- triclinic Ti2TaNb2O7(PO4)3 in P1: ML-r2SCAN static dielectric constant ε0 22
- (11-21) hexagonal HoNiAg surface in P-62m: ML-r2SCAN WF 3.7 eV